Calculated results with some random noise added

According to approximate HSE, a nearest-neighbor B_{Ga}–F_{N} pair in GaN has a binding energy for B_{Ga}^{×} + F_{N}^{••} → (B_{Ga}–F_{N})^{••} (> 0 is attractive) of 1.11 eV.
According to approximate HSE, vacancy-mediated sulfur diffusion on the phosphorus sublattice in GaP (2+ charge state) (remark: The guest and the vacancy have formal charges of one sign, so they may repel, and be kept together only by the definition) has a migration barrier in all three dimensions of 2.69 eV.